# Approximate values from a learned model for possibly hypothetical materials (not calculations)

Fm-3m TiC(100) on F-43m ZnSe(100) by ML-r2SCAN+rVV10 with HSE06 band edges (remark: this method failed a lab check) -> electron injection barrier 1.65 eV
interface of LaInO3 with LaYO3 on a (001) BaSn0.5Ti0.5O3 substrate by an ML model of a dielectric-dependent hybrid+SOC (remark: this method failed a lab check) -> conduction band offset E_c(LaYO3) − E_c(LaInO3) 1.84 eV
a-(BaO)0.94(CaO)0.06 by ML-r2SCAN+rVV10 (remark: a learned potential made the glass) -> formation energy per atom (E_form) -2.72 eV atom⁻¹
ZnIn2Ga2P6 [#15], (100)-oriented surface by ML-r2SCAN+rVV10 -> surface formation energy 0.73 J m⁻²